{"formula": "Ag2PbCu(NO2)6", "sg": "Fmmm", "xc": "ML-r2SCAN", "mean phonon frequency [cm-1]": 433}
{"formula": "K3Er2I9", "sg": "P63/mmc", "xc": "ML-r2SCAN+rVV10", "mean phonon frequency [cm-1]": 74.5}
{"formula": "Sb(IO3)3", "sg": "P6_3", "xc": "ML-r2SCAN", "mean phonon frequency [cm-1]": 340}
{"formula": "Rb2Nd2Sn2Bi2Te9", "sg": "P-1", "xc": "ML-r2SCAN+rVV10", "mean phonon frequency [cm-1]": 81}